{"formula": "LaNd3Ti2W2Cl4O14", "sg": "P21/c", "case": "(001) face, from the bulk band edges", "xc": "ML-r²SCAN+U", "remark": "4f levels left out", "ionization potential (IP) [eV]": 7.78}